These calculated values have been blurred a little, so none is exact

monoclinic hafnium dioxide, Lu-Sn pair ($\mathrm{Lu_{Hf}}$–$\mathrm{Sn_{Hf}}$) by approximate HSE06 hybrid DFT => E$_{bind}$ (Fermi energy at mid-gap, positive = bound) -0.24 eV